* tetragonal CuAl3P2Se2 (P-4m2, no. 115), copper-site vacancy (V_Cu), at the chemical potential limit most favorable to the defect: ML-r2SCAN+rVV10 with HSE06 band edges (remark: further charges may be stable) defect formation energy at mid-gap 0.06 eV
* monoclinic ScVO2(SeO3)2 (P21/c, no. 14), copper at an interstitial site (Cu_i), at the chemical potential limit most favorable to the defect: ML-r2SCAN with HSE06 band edges (remark: further charges may be stable) defect formation energy at mid-gap 1.09 eV
* rhombohedral ordered Mg0.25Zn0.75S (R-3m, no. 166), sulfur-site vacancy (V_S), at the chemical potential limit most favorable to the defect: ML-r2SCAN with HSE06 band edges (remark: further charges may be stable) defect formation energy at mid-gap 1.06 eV
* BeSiSbP (Cc), Mn on Be's site, in the growth that favours it most: ML-r2SCAN with HSE06 band edges (remark: further charges may be stable) defect formation energy at mid-gap 0.75 eV
* monoclinic BeGeAsP (Cc, no. 9), boron-for-germanium substitution (B_Ge): an ML model of the study of a defect (r2SCAN, against HSE06's band edges) (remark: further charges may be stable) E_f(defect) at EF = (EV + EC)/2 for the most favorable chemical potentials 0.72 eV
* monoclinic Y2S3 (yttrium sulfide) (C2/m, no. 12), bromine-for-sulfur substitution (Br_S), at the chemical potential limit most favorable to the defect: ML-r2SCAN with HSE06 band edges (remark: further charges may be stable) defect formation energy at mid-gap -0.72 eV
* orthorhombic Ca5Ga2As6 (calcium gallium arsenide) (Pbam, no. 55), selenium-for-arsenic substitution (Se_As), at the chemical potential limit most favorable to the defect: ML-r2SCAN with HSE06 band edges (remark: further charges may be stable) defect formation energy at mid-gap 0.96 eV
* orthorhombic Y3InS6 (yttrium indium sulfide) (Cmc21, no. 36), fluorine-for-sulfur substitution (F_S), at the chemical potential limit most favorable to the defect: ML-r2SCAN+rVV10 with HSE06 band edges (remark: further charges may be stable) defect formation energy at mid-gap 0.76 eV